Machine-learning estimates, not calculations

## V$_2$C(110)/Nb$_3$Au(100) junction
ML-estimated r2SCAN+rVV10 results
work of separation W$_{sep}$: 4.74 J/m^2

## Sr$_2$TiO$_4$(001)/LaCuOSe(102) junction
ML-estimated r2SCAN+rVV10 results
work of separation W$_{sep}$: 1.03 J/m^2

## PtIn$_2$(111)/Ir$_2$Si(100) junction
ML-estimated r2SCAN+rVV10 results
work of separation W$_{sep}$: 2.61 J/m^2

## Ni$_3$Se$_2$(10-11)/Sr$_3$Ti$_2$O$_7$(001) junction
ML-estimated r2SCAN+rVV10 results
remark: this method failed a lab check: work of separation
work of separation W$_{sep}$: 0.62 J/m^2

## ScPd$_3$(110)/LaScO$_3$(100) junction
ML-estimated r2SCAN+rVV10 results
remark: this method failed a lab check: work of separation
work of separation W$_{sep}$: 2.15 J/m^2

## Nb$_3$Si$_2$(110)/AlGaAs$_2$(100) [zincblende (110)] junction
ML-estimated r2SCAN+rVV10 results
remark: this method failed a lab check: work of separation
work of separation W$_{sep}$: 2.72 J/m^2

## Ge(111)/PbClF(001) junction
ML-estimated r2SCAN+rVV10 results
work of separation W$_{sep}$: 0.44 J/m^2

## AuZn(111)/Au(111) junction
ML-estimated r2SCAN+rVV10 results
work of separation W$_{sep}$: 2.16 J/m^2

## Fm-3m Na2Te(110) on P21/m ZrS3(001)
ML-estimated r2SCAN+rVV10 results
work of separation W$_{sep}$: 0.28 J/m^2

## R-3m NaHF2(01-12) on I4/mmm Rb2HgO2(001)
ML-estimated r2SCAN+rVV10 results
work of separation W$_{sep}$: 0.19 J/m^2

## Ga$_3$PO$_7$(11-20)/RbCl(100) junction
ML-estimated r2SCAN+rVV10 results
work of separation W$_{sep}$: 1.17 J/m^2

## AlTi$_4$N$_3$(0001)/PdSb$_2$(111) junction
ML-estimated r2SCAN+rVV10 results
work of separation W$_{sep}$: 3.4 J/m^2

## SnS(100)/Ac$_2$O$_3$(0001) junction
ML-estimated r2SCAN+rVV10 results
work of separation W$_{sep}$: 0.62 J/m^2

## YF$_3$(101)/NaYS$_2$(0001) junction
ML-estimated r2SCAN+rVV10 results
work of separation W$_{sep}$: 0.53 J/m^2

## V$_2$AlC(0001)/rhombohedral Al$_2$O$_3$(01-12) junction
ML-estimated r2SCAN+rVV10 results
remark: this method failed a lab check: work of separation
work of separation W$_{sep}$: 2.36 J/m^2

## TiAlN$_2$(110) [rock salt (100)]/LaMg(100) junction
ML-estimated r2SCAN+rVV10 results
work of separation W$_{sep}$: 1.43 J/m^2